compound & symmetry & case & method & remark & (+/0) defect level above the top of the valence band [eV] \\
\hline
ordered Mg$_{0.5}$Cd$_{0.5}$Te & I-42d, #122 & vanadium-for-Mg substitution & ML-r2SCAN+rVV10 with HSE06 band edges & further charges may be stable & 1.1 \\
Cd$_3$In$_2$S$_6$ & C2/c, #15 & Al-for-Cd substitution (AlCd) & ML-r2SCAN+rVV10 with HSE06 band edges & further charges may be stable & 2.2 \\
K3TaTe4 & Pnma & Pd on Te's site & ML-r2SCAN+rVV10 with HSE06 band edges & further charges may be stable & 0.5 \\
Ba$_2$In$_2$O$_5$ & Ima2, #46 & Sn-for-In substitution (SnIn) & ML-DD-RSH-CAM & further charges may be stable & 3.2 \\
BaNdGaO4 & P212121 & Ga on Nd's site & ML-r2SCAN with HSE06 band edges & further charges may be stable; 4f levels left out & 0.9 \\
MgTi$_2$O$_5$ & Cmcm, #63 & H interstitial (H$_\text{i}$) & ML-r2SCAN with HSE06 band edges & further charges may be stable & 3.9 \\
Ba3V2O8 & R-3m & interstitial Li & ML-HSE & further charges may be stable & 4.4 \\
MgZrO$_3$ & I4/mcm, #140 & Ca-for-Mg substitution (CaMg) & ML-r2SCAN with HSE06 band edges & further charges may be stable & 0.8 \\
Mg5Se4S & Immm & Br on Se's site & ML-HSE & further charges may be stable & 2.7 \\
Sc$_2$(CN$_2$)$_3$ & R-3c, #167 & N vacancy (VN) & ML-r2SCAN with HSE06 band edges & further charges may be stable & 3.7 \\
enargite-type Cu$_3$PS$_4$ & - & Br-for-S substitution (BrS) & ML-HSE & further charges may be stable & 0.8 \\
MoSeS & P6$_3$mc, #186 & F-for-Se substitution (FSe) & ML-r2SCAN+rVV10 with HSE06 band edges & further charges may be stable & 0.5 \\
Cu$_2$HfTe$_2$Se & C2/m, #12 & N interstitial (N$_\text{i}$) & ML-r2SCAN with HSE06 band edges & further charges may be stable & 0.0 \\
PdGeO$_4$ & C2/m, #12 & F-for-O substitution (FO) & ML-HSE & further charges may be stable & 1.9 \\
CaO$_2$ & C2/c, #15 & O vacancy (VO) & ML-r2SCAN with HSE06 band edges & further charges may be stable & 0.9 \\
La2Sc5Al4N11 & P2/m & interstitial La & ML-r2SCAN with HSE06 band edges & further charges may be stable & 1.7 \\
CaGa$_2$S$_4$ & R-3m, #166 & S vacancy (VS) & ML-r2SCAN+rVV10 with HSE06 band edges & further charges may be stable & 0.9 \\
InGa$_2$N$_3$ & Cmc2$_1$, #36 & Au-for-In substitution (AuIn) & ML-HSE & further charges may be stable & 0.6 \\
Mg$_3$TiO$_5$ & Pba2, #32 & O self-interstitial (O$_\text{i}$) & ML-r2SCAN with HSE06 band edges & further charges may be stable & 1.0 \\
ordered Ba$_{0.5}$Sr$_{0.5}$MgO$_2$ & P3c1, #158 & Ge-for-O substitution (GeO) & ML-HSE & further charges may be stable & 2.5 \\
AgGaO$_2$ & R-3m, #166 & Cl-for-O substitution (ClO) & ML-r2SCAN with HSE06 band edges & further charges may be stable & 2.0 \\
Y$_2$TeO$_6$ & P2$_1$/c, #14 & O vacancy (VO) & ML-HSE & further charges may be stable & 2.3 \\
Sr$_2$GaNbO$_6$ & I4/m, #87 & N-for-O substitution (NO) & ML-HSE & further charges may be stable & 1.5 \\
RbHfF$_5$ & Cmce, #64 & Sr-for-Rb substitution (SrRb) & ML-HSE & further charges may be stable & 8.0 \\
BAl$_3$N$_4$ & Pmn2$_1$, #31 & Si-for-Al substitution (SiAl) & ML-HSE & further charges may be stable & 5.4 \\
CaTh$_2$Se$_6$ & Fm-3m, #225 & Se vacancy (VSe) & ML-r2SCAN with HSE06 band edges & further charges may be stable & 0.6 \\
K$_2$SnP$_2$O$_7$ & P2$_1$/c, #14 & K-on-P antisite (KP) & ML-r2SCAN with HSE06 band edges & further charges may be stable & 1.4 \\
ordered Al$_{0.875}$Ga$_{0.125}$N & Cm, #8 & N vacancy (VN) & ML-r2SCAN with HSE06 band edges & further charges may be stable & 4.0 \\
Ba$_3$In$_2$O$_6$ & I4/mmm, #139 & F-for-O substitution (FO) & ML-HSE & further charges may be stable & 2.1 \\
CaLaAgTe$_3$ & P2$_1$/m, #11 & Zr-for-La substitution (ZrLa) & ML-HSE & further charges may be stable & 1.1 \\
HgS & F-43m, #216 & Pr-for-Hg substitution (PrHg) & ML-r2SCAN+rVV10 with HSE06 band edges & further charges may be stable; 4f levels left out & 0.3 \\
Mg$_2$Ga$_4$O$_2$S$_5$Cl$_2$ & P-3m1, #164 & In-for-Cl substitution (InCl) & ML-HSE & further charges may be stable & 1.9 \\